A fitted model's guesses (not calculations)

Zr3Ir (Pm-3n) / ML-r²SCAN / plasmonic quality −ε1/ε2 at 633 nm: 0.2
Ca7Ag2Ti2 (Imm2) / ML-r²SCAN / plasmonic quality −ε1/ε2 at 633 nm: 0.8
Ca3Ag7GePd15Pt5 (Immm) / ML-r²SCAN / plasmonic quality −ε1/ε2 at 633 nm: 0.3
Sr2Mg3AlZn (P222_1) / ML-r²SCAN / plasmonic quality −ε1/ε2 at 633 nm: 0.8
Mg2Zr6CN7 (Fm-3m) / ML-r²SCAN / plasmonic quality −ε1/ε2 at 633 nm: 0.4
ScMgIn2 (Fm-3m) / ML-r²SCAN / plasmonic quality −ε1/ε2 at 633 nm: 0.1
MnCoP2 (Pmc2_1) / ML-r²SCAN / plasmonic quality −ε1/ε2 at 633 nm: 0.0
Al5PtZn2 (I4/mmm) / ML-r²SCAN / plasmonic quality −ε1/ε2 at 633 nm: 0.6
ErAl3Ge3 (R-3) / ML-r²SCAN / plasmonic quality −ε1/ε2 at 633 nm: 0.0
La4Zr6Cr5Fe15 (R-3) / ML-r²SCAN / plasmonic quality −ε1/ε2 at 633 nm: 0.1
SrCa4Y2In2Sn (I4/mmm) / ML-r²SCAN / plasmonic quality −ε1/ε2 at 633 nm: 0.2
Ba2InFe5 (Cmcm) / ML-r²SCAN / plasmonic quality −ε1/ε2 at 633 nm: 0.1
Pt9Cu2In (P4/mmm) / ML-r²SCAN / plasmonic quality −ε1/ε2 at 633 nm: 0.7
SrRuSb2 (P4/nmm) / ML-r2SCAN+rVV10 / plasmonic quality −ε1/ε2 at 633 nm: 0.3
Cu8ZnIn2 (Immm) / ML-r²SCAN / plasmonic quality −ε1/ε2 at 633 nm: 2.6
Ba2Cu4MgSn (P-3m1) / ML-r²SCAN / plasmonic quality −ε1/ε2 at 633 nm: 0.6
La4Pt (Cmce) / ML-r2SCAN+rVV10 / plasmonic quality −ε1/ε2 at 633 nm: 0.5
SrLa2Ag (P4/mmm) / ML-r²SCAN / plasmonic quality −ε1/ε2 at 633 nm: 0.5
RbY3In4Pd (P4/mmm) / ML-r²SCAN / plasmonic quality −ε1/ε2 at 633 nm: 0.1
Mg4NiBi (Immm) / ML-r²SCAN / plasmonic quality −ε1/ε2 at 633 nm: 0.1
Ca2Ni3GaGe4 (P-4m2) / ML-r²SCAN / plasmonic quality −ε1/ε2 at 633 nm: 0.3
MgCu3Ga2 (Cmmm) / ML-r²SCAN / plasmonic quality −ε1/ε2 at 633 nm: 0.5
YSb6Al (P4/mmm) / ML-r²SCAN / plasmonic quality −ε1/ε2 at 633 nm: 0.5
CeIrCd2 (Cmcm) / ML-r²SCAN / plasmonic quality −ε1/ε2 at 633 nm: 0.0
Sr2Au2In (P4/mbm) / ML-r²SCAN / plasmonic quality −ε1/ε2 at 633 nm: 0.6
LaAu3Ga3 (P2_1/m) / ML-r²SCAN / plasmonic quality −ε1/ε2 at 633 nm: 0.3
Ba2Mg10Sc2Zn5CuPt2 (P-1) / ML-r²SCAN / plasmonic quality −ε1/ε2 at 633 nm: 0.7
Zn2PdBTe4 (P2/m) / ML-r2SCAN+rVV10 / plasmonic quality −ε1/ε2 at 633 nm: 0.0
Sc4Pt2CuSr (R-3m) / ML-r²SCAN / plasmonic quality −ε1/ε2 at 633 nm: 0.4
Fe5Mn4 (I4/mmm) / ML-r²SCAN / plasmonic quality −ε1/ε2 at 633 nm: 0.2
ZnPdPtAg (F-43m) / ML-r²SCAN / plasmonic quality −ε1/ε2 at 633 nm: 0.3
Zn7Ga7SnAu14 (Pbcm) / ML-r²SCAN / plasmonic quality −ε1/ε2 at 633 nm: 1.0